## KAsP2O6 [P21]
ML-r2SCAN+SOC results
k-linear conduction-band spin-splitting coefficient: 0.1101 eV Å